Output of a DFT surrogate for real and hypothetical materials (not simulated directly):

[ML-r²SCAN] Ba2Cu6MnSb (space group C2/m): cohesive energy = 3.47 eV per atom
[ML-r²SCAN] Ge₄O₄₈Sc₂₄SnTc (space group Cm, No. 8): cohesive energy = 6.64 eV per atom